Estimates from a network trained on simulations for materials that may not exist

ML-r²SCAN+U run on Cs2NaCrF6 (space group Fm-3m), (111) surface finished: ionisation energy = 4.24 eV
ML-DFT (r2SCAN) run on Al8SnO14 (space group C2/m), (131) surface finished: ionisation energy = 7.02 eV
ML-r²SCAN+rVV10 run on Sr₃SnSe₂SO(011) slab (space group Cm) finished: ionisation energy = 4.19 eV
ML-DFT (r2SCAN) run on YMgNpO₆(112̄4) slab (space group P3̄1c) finished: ionisation energy = 6.48 eV
ML-r²SCAN+U run on SrLa₂MoO₆(111) slab (space group P2₁/c) finished: ionisation energy = 3.62 eV
ML-DFT (r2SCAN) run on Cs₂Bi₂V₂WO₁₂(011) slab (space group P2/c) finished: ionisation energy = 5.71 eV
ML-r²SCAN+rVV10 run on Fr2RaCdAt6 (space group P-3m1), (10-10) surface finished: ionisation energy = 5.28 eV
ML-DFT (r2SCAN) run on YCuSnSe₂S(130) slab (space group Cmcm) finished: ionisation energy = 4.67 eV
ML-DFT (r2SCAN) run on Be₂₃PdSe₂₄(101̄) slab (space group P1̄) finished: ionisation energy = 5.69 eV
ML-DFT (r2SCAN) run on Na₂Sn₂S₃(100) slab (space group P2₁3) finished: ionisation energy = 4.69 eV
ML-r²SCAN+rVV10 run on Zn₄SiMoN₆(102) slab (space group P1̄) finished: ionisation energy = 5.15 eV
ML-DFT (r2SCAN) run on Mg₃HgSe₄(001) slab (space group I4̄2m) finished: ionisation energy = 6.38 eV
ML-r²SCAN+rVV10 run on Mg5Nb4O15 (space group P-3c1), (10-10) surface finished: ionisation energy = 6.86 eV
ML-r²SCAN+rVV10 run on GeAs2Se4S5 (space group Cm), (201) surface finished: ionisation energy = 5.77 eV
ML-DFT (r2SCAN) run on CaTiGeO₅(201̄) slab (space group C2/c) finished: ionisation energy = 6.92 eV
ML-r²SCAN+rVV10 run on HfSe2S (space group P21/m), (10-1) surface finished: ionisation energy = 5.36 eV
ML-DFT (r2SCAN) run on MnS₂(100) slab (space group Pa3̄) finished: ionisation energy = 5.15 eV
ML-r²SCAN+U+rVV10 run on VO[BiO2(OH)2] (space group P-1), (001) surface finished: ionisation energy = 7.07 eV
ML-DFT (r2SCAN) run on CsCuHfS₃(011) slab (space group Pnma) finished: ionisation energy = 3.34 eV
ML-DFT (r2SCAN) run on BaMg2In2N4 (space group C2/m), (111) surface finished: ionisation energy = 3.34 eV
ML-DFT (r2SCAN) run on InAlWO6 (space group P-31c), (0001) surface finished: ionisation energy = 7.56 eV
ML-DFT (r2SCAN) run on SrZnUO₅(201̄) slab (space group C2/c) finished: ionisation energy = 5.81 eV
ML-r²SCAN+U+rVV10 run on Sc7Zn4FeO16 (space group C2221), (100) surface finished: ionisation energy = 5.54 eV
ML-DFT (r2SCAN) run on MgCdPtO4 (space group Imma), (211) surface finished: ionisation energy = 5.18 eV